Cr₁₀ZrGe₉ (Imma) was studied in ML-r2SCAN (remark: without LO-TO splitting), where its highest optical phonon frequency at Γ equals 332 cm-1. CaReN3 (C2/c) was studied in ML-HSE06, where its predicted energy band gap equals 2.95 eV. In₀.₉₃₇₅Ga₀.₀₆₂₅As₀.₆₈₇₅P₀.₃₁₂₅/In₀.₈₁₂₅Ga₀.₁₈₇₅As₀.₄₃₇₅P₀.₅₆₂₅ on InP(001) was studied in ML-HSE06 + spin-orbit coupling (remark: this method failed a lab check), where its VBM of In₀.₉₃₇₅Ga₀.₀₆₂₅As₀.₆₈₇₅P₀.₃₁₂₅ relative to In₀.₈₁₂₅Ga₀.₁₈₇₅As₀.₄₃₇₅P₀.₅₆₂₅ equals 0.18 eV. Within ML-r2SCAN+rVV10, Bi6TeSe6O23 (P21/c) is found to have a ΔE_f of -1.14 eV atom⁻¹.